Learned estimates of DFT results for materials that may not exist (not calculations).

Cs6InHg3Se2O6 (space group P-1) by ML-r²SCAN and r²SCAN+rVV10 => static dielectric constant 8.1